Crystal, Space group, Case, Theory, Lattice thermal conductivity κ_pure of isotopically pure material [W m⁻¹ K⁻¹]
Ca2TeSe, R3m, at 300 K, ML-r2SCAN meta-GGA, 2.6